# Predictions of a model fitted to DFT for materials that may not exist

When the Hf$_{5}$Ge$_{3}$–Ge(001) interface is calculated with ML-r2SCAN with HSE06 band edges (remark: this method failed a lab check), the barrier height Φ$_{Bn}$ is 0.55 eV.
When ScGa2 on AlN(000-1) is calculated with ML-r2SCAN with HSE06 band edges (remark: this method failed a lab check), the barrier height Φ$_{Bn}$ is 2.04 eV.
When the VRh–β-Ga$_{2}$O$_{3}$(001) interface is calculated with ML-r2SCAN with HSE06 band edges (remark: this method failed a lab check), the barrier height Φ$_{Bn}$ is 0.14 eV.
When HfSi2 on 4H-SiC(0001) is calculated with ML-r2SCAN with HSE06 band edges (remark: this method failed a lab check), the barrier height Φ$_{Bn}$ is 1.24 eV.
We ran ML-r2SCAN with HSE06 band edges on the V$_{3}$Rh–α-Ga$_{2}$O$_{3}$(0001) interface (remark: this method failed a lab check) and found that its barrier height Φ$_{Bn}$ is 0.30 eV.
When the ScZn–AlAs(001) interface is calculated with ML-r2SCAN with HSE06 band edges (remark: this method failed a lab check), the barrier height Φ$_{Bn}$ is 0.53 eV.
When Ti2Ga3 on GaN(10-10) is calculated with ML-r2SCAN with HSE06 band edges (remark: this method failed a lab check), the barrier height Φ$_{Bn}$ is 0.65 eV.
When the WIr$_{3}$–6H-SiC(0001) interface is calculated with ML-r2SCAN with HSE06 band edges (remark: this method failed a lab check), the barrier height Φ$_{Bn}$ is 1.79 eV.
When the Mo$_{3}$Os–SiGe(001) interface is calculated with ML-r2SCAN with HSE06 band edges (remark: this method failed a lab check), the barrier height Φ$_{Bn}$ is 0.69 eV.
When the TiCu–F-terminated diamond(001) interface is calculated with ML-r2SCAN with HSE06 band edges (remark: this method failed a lab check), the barrier height Φ$_{Bn}$ is 0.67 eV.
We ran ML-r2SCAN with HSE06 band edges on Hf3Rh5 on 6H-SiC(0001) (remark: this method failed a lab check) and found that its barrier height Φ$_{Bn}$ is 1.18 eV.
When the ScZn–Si(001) interface is calculated with ML-r2SCAN with HSE06 band edges (remark: this method failed a lab check), the barrier height Φ$_{Bn}$ is 0.09 eV.